tetragonal Li2ZnSiSe4 in I-4, tetragonal, at T = 300 K / ML-r²SCAN / isotopically pure lattice thermal conductivity 7.1 W/(m K)
monoclinic SrTi(PO4)2 in C2/c, monoclinic, at T = 300 K / ML-r²SCAN / isotopically pure lattice thermal conductivity 2.69 W/(m K)